# Estimates from a network trained on simulations for materials that may not exist

ML-r2SCAN+rVV10 predicts that tetragonal Hf3TiSnPb2O12 (I4mm) has an effective mass of electrons of 1.46 m_0.

ML-r²SCAN gives Sr2InAlO5 (P21/m) an effective mass of electrons of 0.41 m_0.

ML-r2SCAN+rVV10 predicts that K4InBr4Cl (I4/m) has an effective mass of electrons of 0.81 m_0.

ML-r2SCAN+U predicts that Sr2CrPuO6 (Pmn21) has an effective mass of electrons of 10.2 m_0.

ML-r2SCAN+rVV10 gives monoclinic K2Rb2Ag2W2S9 (P21/m) an effective mass of electrons of 3.2 m_0.

ML-r2SCAN+U gives monoclinic Cs3Mo2O8 (C2/m) an effective mass of electrons of 15.9 m_0.

ML-r²SCAN predicts that monoclinic C11H9BrN4S (Pc) has an effective mass of electrons of 6.1 m_0.

ML-r2SCAN+U predicts that Li2CoYO4 (C2/m) has an effective mass of electrons of 1.76 m_0.

ML-r2SCAN+rVV10 gives triclinic C20H40Cu2Nb2O6Se8 (P-1) an effective mass of electrons of 11.1 m_0.

ML-HSE06 + SOC gives Rb2ZnSnTe4 (I-42m) an effective mass of electrons of 0.33 m_0.

ML-r²SCAN gives orthorhombic Dy2CdGeO6 (Ibam) an effective mass of electrons of 0.42 m_0.

ML-r2SCAN+rVV10 gives triclinic ordered RbSr0.5Ca0.5PS4 (P1) an effective mass of electrons of 1.08 m_0.

ML-r²SCAN predicts that triclinic ordered Rb0.25Cs0.75NO3 (P1) has an effective mass of electrons of 6.5 m_0.

ML-HSE06 with spin-orbit coupling where it matters, over all directions predicts that triclinic Mg2GaFe3Te2S12 (P-1) (carriers: electrons) has an effective mass of electrons of 2.9 m_0.

ML-r²SCAN predicts that trigonal BaInBi (P3m1) has an effective mass of electrons of 0.28 m_0.

ML-r²SCAN predicts that Mg2VO4Br (P2) has an effective mass of electrons of 8.4 m_0.